Surrogate-model predictions

Compound, Functional, Remark, Work of separation [J/m²]
Fm-3m Tl2PtCl6(111) on R-3m GaGeTe(0001), ML-estimated r2SCAN+rVV10, -, 0.3
hexagonal NbN(10-10)/orthorhombic GeSe(100) stack, ML-estimated r2SCAN+rVV10, this method failed a lab check: work of separation, 0.63
Pt(001) on SiC(10−10) (4H structure), ML-estimated r2SCAN+rVV10, this method failed its lab check, 3.99
tetragonal ZrH2(112)/hexagonal GaN(10-10) stack, ML-estimated r2SCAN+rVV10, this method failed a lab check: work of separation, 3.02